the hexagonal La8As7N(20-21) surface (P-6m2) was studied in ML-RPBE, where its adsorption energy of atomic hydrogen at the GGA-RPBE level equals -0.44 eV. PdCu in contact with Si (111), with interfacial Pt was studied in ML-r2SCAN with HSE06 band edges (remark: this method failed a lab check), where its Ec − EF at the interface equals 0.67 eV. Within ML-r2SCAN+rVV10 with HSE06 band edges, a cubic K3AuO (110)/rhombohedral ZnPtF6 (01-12) heterostructure is found to have a valence band offset Ev(film) − Ev(substrate) of 2.85 eV. Within ML-r2SCAN meta-GGA, the monoclinic Ba2CaGa2O6(010) surface (C2/m) is found to have a γ_surf of 0.92 J/m². Within ML-r2SCAN meta-GGA, rhombohedral TaSnSi (R3m) is found to have a bulk modulus B of 120 GPa. Within ML-r2SCAN with HSE06's shift, amorphous Ga50Si24W18In8 oxide (remark: a learned potential made the glass; this method failed a lab check) is found to have an estimated Tauc gap of 4.39 eV. Within ML-r2SCAN+rVV10, amorphous Ga25Ge30Te45 (remark: a learned potential made the glass) is found to have a Young's modulus of 38.1 GPa. Within ML-r2SCAN meta-GGA, the orthorhombic LaRuB2(010) surface (Cmcm) is found to have a γ_surf of 1.24 J/m². Within ML-r2SCAN meta-GGA, orthorhombic MoRh (Cmmm) is found to have an intraband plasma frequency of 7.14 eV. Within ML-r2SCAN meta-GGA, tetragonal SmNiSi (I4_1md) is found to have an intraband plasma frequency of 3.48 eV. A single Cu ↔ Ca site swap in orthorhombic Ca2IrCu (Amm2) (charge: 0) was studied in ML-r2SCAN meta-GGA, where its defect formation energy E_form of a closely spaced antisite pair equals 2.32 eV. Within an ML model of a dielectric-dependent hybrid + spin-orbit coupling, YAl0.25In0.75O3/YSc0.25In0.75O3 on KTaO3(001) (remark: this method failed a lab check) is found to have a conduction band offset Ec(second layer) − Ec(first layer) of 0.17 eV.